{"compound": "ZrS3 monolayer on a Td-MoTe2 electrode", "method": "ML-r2SCAN+rVV10 with HSE06 band edges", "remark": "this method failed a lab check", "barrier height ΦBn [eV]": 0.25}